Estimates, from a fitted model

Columns: ML-estimated E_g [electron volts]; ML-estimated temperature of fusion [kelvins]; ML-estimated formation enthalpy [eV/atom]; ML-estimated thermal conductivity λ [W/(m K)]; ML-estimated compression modulus [gigapascals]
La₂Fe₀.₂MnGa₀.₈O₆ 1.41 1932 -3.00 2.89 165
BaPdTeF 1.24 1314 -2.12 3.94 56
Li2WBr4O2 2.77 614 -1.57 0.99 15.3
P0.3As1.7S5 2.35 504 -0.14 1.68 11.4
HgS0.8Se0.2 0.89 1021 -0.23 0.70 56
K₂Mo₀.₉₂W₀.₀₈O₄ 4.66 1114 -2.23 1.69 28.5
ReNa₂H₉ 5.43 580 -0.18 2.44 21.4
AlP₀.₅Sb₀.₅ 1.84 1592 -0.49 16.9 73
Ir₆Mg₇O₁₉ 0.54 1696 -1.80 8.1 187
AgAl0.95Ga0.05Te2 2.16 1100 -0.43 1.08 44.1
Ba₃Sb₂GeTe₈ 0.44 1096 -0.90 0.412 28.1
H₄SPbF₄O₄ 5.40 515 -1.55 0.71 30.1
Ba2La2S7NiMn 1.67 1606 -1.96 1.02 58
Co₀.₄Pd₀.₆I₂ 1.77 637 -0.29 1.27 15.7
Li₀.₉₂Na₀.₀₈LaSiS₄ 3.76 1354 -1.66 1.27 45.4
Cs0.9K0.1HF2 9.57 507 -2.41 0.73 17.4